Estimated by a model fitted to DFT

| Formula | Space group | Case | Method | Result |
|---|---|---|---|---|
| zincite (ZnO) | - | defect pair of a fluorine interstitial and silver replacing zinc | surrogate DFT-HSE06 | binding energy (positive if bound) for (Ag_Zn-F_i) (q = 0) formed from Ag_Zn (q = 0) + F_i (q = 0) 0.75 eV |
| 2H-WSe2 | P63/mmc | N on Se's site next to P on Se's site | ML-estimated DFT-HSE06 | binding energy (positive if bound) for (N_Se-P_Se) (q = -1) formed from N_Se (q = 0) + P_Se (q = -1) 0.05 eV |